Surrogate-model predictions

formula & functional & remark & ideal work of separation [J/m^2] \\
\hline
AlAs (111)A on top of TlBiTe2 (0001) & ML-r²SCAN+rVV10 & - & 0.4 \\
MoSi2 (001) on top of Hf (10-10) & ML-r²SCAN+rVV10 & - & 4.3 \\
Cu (111) on top of MnIr (112) & ML-r²SCAN+rVV10 & - & 3.4 \\
LaMg (110) on top of Al2TiO5 (010) & ML-r²SCAN+rVV10 & this method failed a lab check: work of separation & 1.6 \\
K2S3 (110) on top of Li3PO4 (100) & ML-r²SCAN+rVV10 & - & 0.3 \\
Hf2S (10-12) on top of NbGe2 (0001) & ML-r²SCAN+rVV10 & - & 3.4 \\
P21/c Ag2SiS3(10-1) on P21212 As2SO6(001) & ML-r²SCAN+rVV10 & - & 0.2 \\
Sm (0001) on top of CoSi2 (111) & ML-r²SCAN+rVV10 & - & 4 \\
CrO2 (100) on top of VP (10-10) & ML-r²SCAN+rVV10 & - & 1.6 \\
InBi (001) on top of AuSn4 (001) & ML-r²SCAN+rVV10 & - & 0.6 \\
SrRuO3 (010) on top of ThTe (100) & ML-r²SCAN+rVV10 & - & 6.4 \\
Fd-3m LaNi2(110) on Pm-3m LaZn(100) & ML-r²SCAN+rVV10 & - & 2.6 \\
Ta2C (10-10) on top of HfSe2 (0001) & ML-r²SCAN+rVV10 & this method failed a lab check: work of separation & 1.8 \\
Cmce Ga(001) on P6222 TaGe2(0001) & ML-r²SCAN+rVV10 & - & 2 \\
Sr (001)/β-NaFeO2-structured MgSiN2 (100) stack & ML-r²SCAN+rVV10 & this method failed its lab check & 1.6 \\
Nb5Ge3 (110) on top of Co2FeAl (111) & ML-r²SCAN+rVV10 & - & 4.5 \\
RhTe (10-11) on top of NbRh3 (100) & ML-r²SCAN+rVV10 & - & 3.4 \\
P-3m1 MgCl2(0001) on P-3m1 Ge2As2Te5(0001) & ML-r²SCAN+rVV10 & - & 0.2 \\
c-BN (100) on top of TeO3 (01-12) & ML-r²SCAN+rVV10 & - & 4.4 \\
Fe (100) on top of Ti4O5 (001) & ML-r²SCAN+rVV10 & - & 3.2 \\
Gd3GaO6 (110) on top of CsAuCl3 (112) & ML-r²SCAN+rVV10 & - & 1 \\
Cmcm CsCuO(100) on P4/mmm K2PdCl4(001) & ML-r²SCAN+rVV10 & - & 0.5 \\
IrF3 (01-12) on top of ScAl3N4 (010) [wurtzite (11-20)] & ML-r²SCAN+rVV10 & - & 2.7 \\
MgS (100) on top of ZrCoBi (110) & ML-r²SCAN+rVV10 & - & 0.9 \\
Pm-3m CoGa(110) on Fd-3m TiW(100) [bcc (100)] & ML-r²SCAN+rVV10 & - & 3.8 \\
rhombohedral InSe (0001) on top of PbBr2 (001) & ML-r²SCAN+rVV10 & - & 0.2 \\
P4/nmm BaHCl(001) on P4/mmm K2PtCl4(001) & ML-r²SCAN+rVV10 & - & 0.1 \\
P-31c Ti6O(10-10) on Im-3m Mo(110) & ML-r²SCAN+rVV10 & - & 4.4 \\
Pm-3m TmAu(110) on Immm LiC(011) & ML-r²SCAN+rVV10 & this method failed a lab check: work of separation & 1 \\
IrO2 (100) on top of Rh (111) & ML-r²SCAN+rVV10 & - & 2.9 \\
Cmcm NiB(010) on I4/mcm Zr2Ni(211) & ML-r²SCAN+rVV10 & - & 4 \\
PrBr3 (10-10) on top of NaYS2 (0001) & ML-r²SCAN+rVV10 & - & 0.2 \\